S2WMn3 [P4/mmm, tetragonal] was studied in ML-r2SCAN, where its cohesive energy (E_coh) equals 4.36 eV/atom.
Within ML-r2SCAN, HgSrRbSb [F-43m, cubic] is found to have a cohesive energy (E_coh) of 2.19 eV/atom.
Within ML-r2SCAN+rVV10, Ir2RhHfSb4 [P2/m, monoclinic] is found to have a cohesive energy (E_coh) of 5.32 eV/atom.
Within ML-r2SCAN, NbNiB4 [P6/mmm] is found to have a cohesive energy (E_coh) of 6.34 eV/atom.